Approximate values: calculated results with some random noise added.

Next is an oxygen–silicon divacancy (Va<sub>O</sub>–Va<sub>Si</sub>) in sinoite (Si<sub>2</sub>N<sub>2</sub>O) (remark: v_O–v_Si(-4) may not be converged; v_Si(-4) may not be converged; v_Si can rearrange into a lower defect), where approximate hybrid DFT (HSE06) puts the pairing energy for (Va<sub>O</sub>–Va<sub>Si</sub>)′′′′ from Va<sub>O</sub><sup>×</sup> + Va<sub>Si</sub>′′′′ (positive = bound) at about 1.46 eV.
The pairing energy for (Va<sub>O</sub>–Va<sub>Sn</sub>)′′ from Va<sub>O</sub><sup>•</sup> + Va<sub>Sn</sub>′′′ (positive = bound) for an oxygen–tin divacancy (Va<sub>O</sub>–Va<sub>Sn</sub>) in rutile SnO<sub>2</sub> (No. 136) (remark: v_O–v_Sn can rearrange into a lower defect; v_Sn can rearrange into a lower defect), according to approximate PBE0, is 4.94 eV.
Applied to a beryllium–oxygen divacancy (Va<sub>Be</sub>–Va<sub>O</sub>) in wurtzite BeO, approximate hybrid DFT (HSE06) gives the pairing energy for (Va<sub>Be</sub>–Va<sub>O</sub>)<sup>•</sup> from Va<sub>Be</sub>′ + Va<sub>O</sub><sup>••</sup> (positive = bound) as about 2.83 eV.
Here the pairing energy for (Nb<sub>Ti</sub>–Va<sub>Sr</sub>)′ from Nb<sub>Ti</sub><sup>•</sup> + Va<sub>Sr</sub>′′ (positive = bound) for the Nb-vacancy pair (Nb<sub>Ti</sub>–Va<sub>Sr</sub>) in tetragonal SrTiO<sub>3</sub> (remark: sensitive to the host's soft mode; the perfect host can distort, which the reference lacks) is given by approximate hybrid DFT (HSE06) as 0.06 eV.
Approximate hybrid DFT (HSE06) pairing energy for (Zn<sub>Ga</sub>–Zn<sub>Ga</sub>)<sup>×</sup> from Zn<sub>Ga</sub><sup>×</sup> + Zn<sub>Ga</sub><sup>×</sup> (positive = bound) for Zn on Ga's site next to Zn on Ga's site in beta-Ga2O3 (C2/m): 0.49 eV.
The approximate PBE0 value of the pairing energy for (B<sub>Si</sub>–B<sub>Si</sub>)′′ from B<sub>Si</sub>′ + B<sub>Si</sub>′ (positive = bound) for B on Si's site next to B on Si's site in beta-Si3N4 (P63/m) is about -1.0 eV.
